Machine-learning estimates, not calculations

monoclinic ZrO2, one Zr atom in an interstitial position and Ca at a site normally held by Zr side by side / ML-predicted HSE06 (remark: shallow levels aren't counted) / transition level for +2/+1 relative to the VBM: 3.7 eV
4H-SiC, substitutional Na on the Si site directly beside one Mg atom in place of a host Si atom / ML-predicted HSE06 (remark: shallow levels aren't counted) / ε(-2/-3) − E_V: 1.79 eV
polar orthorhombic HfO2, Y on Hf moving with a neighbouring V_Hf, q = -5 / surrogate r2SCAN / migration barrier: 2.86 eV
alpha-Al2O3 (R-3c), Fe on Al's site next to interstitial N / ML-estimated HSE06 (remark: shallow levels aren't counted) / ε(0/-1) − E_V: 3.63 eV
monoclinic Ga2O3, interstitial Ga next to interstitial Ni / surrogate HSE06 / neutral complex dissociation energy: 0.42 eV
rhombohedral LaAlO3 (R-3c), Cl on O's site next to Zn on Al's site / ML-HSE06 (remark: shallow levels aren't counted) / +1/0 thermodynamic level (from VBM): 0.58 eV
wurtzite GaN, N vacancy and interstitial Ga side by side / ML-HSE06 / binding energy with the Fermi level at mid-gap: 1.31 eV
2H-MoS2 (P63/mmc), As on S's site next to Ni on Mo's site / ML-predicted HSE06 / binding energy (positive if they attract) (between neutral defects): 0.71 eV